Surrogate-model predictions

When a film of cubic CoCr2O4(110) on cubic Mg2Sn(110) is calculated with ML-predicted r2SCAN+rVV10, the ideal work of separation is 1.74 J/m2.
When a film of orthorhombic ZrGe2(010) on orthorhombic CaAg(010) is calculated with ML-predicted r2SCAN+rVV10, the ideal work of separation is 1.95 J/m2.
We ran ML-predicted r2SCAN+rVV10 on a film of hexagonal BN(0001) on L-Mg2NF(001) and found that its ideal work of separation is 0.41 J/m2.
We ran ML-predicted r2SCAN+rVV10 on a film of hexagonal Zr(0001) on orthorhombic ScGe(001) and found that its ideal work of separation is 2.73 J/m2.
When a film of cubic Laves phase ScNi2(110) on orthorhombic AuSn4(010) is calculated with ML-predicted r2SCAN+rVV10, the ideal work of separation is 2.81 J/m2.
We ran ML-predicted r2SCAN+rVV10 on a film of L10 MnPt(101) on pyrite-type PdSb2(100) and found that its ideal work of separation is 1.89 J/m2.
When P4/nmm LaOF(100) on Pnma CaZrO3(001) is calculated with ML-predicted r2SCAN+rVV10, the ideal work of separation is 1.26 J/m2.
We ran ML-predicted r2SCAN+rVV10 on a film of hexagonal YCu5(10-10) on orthorhombic YGe(001) and found that its ideal work of separation is 2.32 J/m2.
When a film of tetragonal MoO2(100) on hcp Tl(10-10) is calculated with ML-predicted r2SCAN+rVV10, the ideal work of separation is 0.78 J/m2.
When a film of monoclinic CuAl(001) on orthorhombic SiSe2(110) is calculated with ML-predicted r2SCAN+rVV10 (remark: this method failed a lab check: work of separation), the ideal work of separation is 0.67 J/m2.
When P4/mmm TiAlN2(001) [rock salt (100)] on P-4m2 Ga2AsP(001) [zincblende (100)] is calculated with ML-predicted r2SCAN+rVV10 (remark: this method failed a lab check: work of separation), the ideal work of separation is 1.34 J/m2.
When a film of α-CdP2(100) on monoclinic ScAl3N4(010) [wurtzite (11-20)] is calculated with ML-predicted r2SCAN+rVV10, the ideal work of separation is 1.03 J/m2.
We ran ML-predicted r2SCAN+rVV10 on a film of orthorhombic Zr2Se(110) on orthorhombic HfSi(001) and found that its ideal work of separation is 2.89 J/m2.
When a film of cubic ZrN(100) on trigonal Ta2C(10-10) is calculated with ML-predicted r2SCAN+rVV10, the ideal work of separation is 3.68 J/m2.
We ran ML-predicted r2SCAN+rVV10 on a film of orthorhombic Ag3Sn(001) on cubic FeNi3(111) and found that its ideal work of separation is 2.61 J/m2.
When P6/mmm ThIr5(0001) on Pnma NdGaO3(110) is calculated with ML-predicted r2SCAN+rVV10 (remark: this method failed a lab check: work of separation), the ideal work of separation is 2.21 J/m2.